* Ti15Bi6PtO41 (P-4m2), at 300 K: ML-r2SCAN lattice thermal conductivity without isotope scattering 1.84 W/(m K)
* amorphous Pr0.7Nd0.3O1.5 on monolayer MoSe2: ML-r2SCAN with hybrid band edges (remark: a learned potential made the glass; this method failed a lab check; 4f levels left out) conduction-band edge of Pr0.7Nd0.3O1.5 above that of MoSe2 3.14 eV